Estimates from a network trained on simulations for materials that may not exist (not first-principles results)

Q: What does ML-HSE06 give for Ca2TiRuO6 (space group P21/c)?
A: The predicted E_g is 1.0 eV.

Task: estimate the ML-HSE06 result for Hg2Ga4SnSiP8 (space group P2).
Answer: predicted E_g 1.8 eV

Q: What does ML-HSE06 give for tetragonal Mg6FeZnAl8 (space group P4/mmm)?
A: The predicted E_g is 0.0 eV.

Task: estimate the ML-HSE06 result for trigonal Ba3Hf2TiS9 (space group P-3m1).
Answer: predicted E_g 1.1 eV

Task: estimate the ML-HSE06 result for monoclinic K2C6ON8 (space group C2/c).
Answer: predicted E_g 4.4 eV

Task: estimate the ML-HSE06 result for tetragonal scandium difluoride (space group P4_2/mnm).
Answer: predicted E_g 0.5 eV

Task: estimate the ML-DD-r²SCANH with spin-orbit coupling result for rhombohedral Ba3LaLuS6 (space group R-3c).
Answer: predicted E_g 3.8 eV

Task: estimate the ML-HSE06 result for orthorhombic Cd2AgAs4 (space group Pnma).
Answer: predicted E_g 0.0 eV